ML-r²SCAN+rVV10 predicts that zinc iron telluride (Zn3Fe2Te6) [R3, #146] has a widest phonon gap of 21 cm-1. ML-r²SCAN gives NaNiIO6 [P312, #149] a widest phonon gap of 102 cm-1. ML-r²SCAN predicts that intermetallic Ir5Al3 [Pbam, #55] has a widest phonon gap of 30 cm-1. ML-r²SCAN gives In2ScP3O12 [P6_3/m, #176] a widest phonon gap of 278 cm-1. ML-r²SCAN gives Ra2SrSeO6 [Fm-3m, #225] a widest phonon gap of 107 cm-1. ML-r²SCAN gives LaPtAl [Pnma] a widest phonon gap of 34 cm-1. ML-r²SCAN+U gives CaVO2 [C2/c] a widest phonon gap of 5 cm-1. ML-r²SCAN gives Cu3VTeO3 [R3m, #160] a widest phonon gap of 214 cm-1. ML-r²SCAN+rVV10 predicts that YP3S6 [P2_1/m, #11] has a widest phonon gap of 26 cm-1. ML-r²SCAN+U predicts that Co8Se3S9O48 [P3] has a widest phonon gap of 232 cm-1. ML-r²SCAN gives H3AsS4 [I4_1/a, #88] a widest phonon gap of 1751 cm-1. ML-r²SCAN+U predicts that gallium aluminum titanium oxide (Ga2AlTiO6) [R3, #146] has a widest phonon gap of 10 cm-1. ML-r²SCAN+rVV10 gives barium iridium oxide (Ba3Ir2O) [Pbam, #55] a widest phonon gap of 123 cm-1. ML-r²SCAN gives intermetallic Y2PtAl3 [P6/mmm, #191] a widest phonon gap of 31 cm-1. ML-r²SCAN gives europium manganese tungsten oxide (EuMnWO6) [P312, #149] a widest phonon gap of 52 cm-1. ML-r²SCAN predicts that magnesium boride (MgB2) [P6/mmm, #191] has a widest phonon gap of 2 cm-1.